CaGdCuS3 (Cmcm) by ML-HSE06, on the structure from r²SCAN+rVV10 → electronic contribution to the relative permittivity at the HSE06 level 5.98
CoNiCrO4 (Imma) by ML-HSE06 → ion-clamped dielectric constant 5.15
RuSiO6 (P-1, #2) by ML-r2SCAN → ε_elec from r2SCAN 4.36
In2AlP3 (I-4m2, #119) by ML-HSE06 → ion-clamped dielectric constant 8.4
Hg2GeSeP4 (I-4, #82) by ML-r2SCAN → ion-clamped dielectric constant 15.4
zinc indium selenide (ZnIn2Se4) (Pnna, #52) by ML-r2SCAN → ion-clamped dielectric constant 6.95
C11H9N5S (P-1, #2) by ML-r2SCAN → ε_elec from r2SCAN 3.24
V11Sn3Se4O36 (Cc, #9) by ML-r²SCAN+U and HSE06 → ion-clamped dielectric constant 4.25
P5N5Br10 (P-1) by ML-HSE06 → ion-clamped dielectric constant 3.19
GdBr2Cl (Pm, #6) by ML-r2SCAN → ε_elec from r2SCAN 3.57
AgCd2GaTe4 (I-42m, #121) by ML-r²SCAN and r²SCAN+rVV10 → ion-clamped dielectric constant 8.6
Li2GeTe3 (P212121, #19) by ML-r2SCAN → ion-clamped dielectric constant 7.06
Dy4O5Se (P-3m1, #164) by ML-r2SCAN → ion-clamped dielectric constant 4.79
Ag2As2O7 (C2/m, #12) by ML-r2SCAN → ε_elec from r2SCAN 5.97
HgGa2Se4 (I-4) by ML-HSE06 → ion-clamped dielectric constant 7.10
Cs4HBr2Cl (P2/m, #10) by ML-r2SCAN → ε_elec from r2SCAN 2.52
Mg2HPO4 (P21/c, #14) by ML-HSE06 → ion-clamped dielectric constant 2.48
SrCdCuF6 (I-4, #82) by ML-r²SCAN and HSE06 → ion-clamped dielectric constant 2.27
Fr15Np2Hg6F33 (P-1, #2) by ML-r2SCAN → ion-clamped dielectric constant 2.73
HgMn(SeO4)2 (C2/m, #12) by ML-HSE06 → ion-clamped dielectric constant 3.15
Ta2CuF12 (P-1, #2) by ML-HSE06 → ion-clamped dielectric constant 2.24
YBiSe3 (P3, #143) by ML-r2SCAN → ion-clamped dielectric constant 9.2
Ge3B7As3N7 (P3, #143) by ML-HSE06 → ion-clamped dielectric constant 5.82
Sn4O5F6 (Pa-3, #205) by ML-r2SCAN → ε_elec from r2SCAN 3.32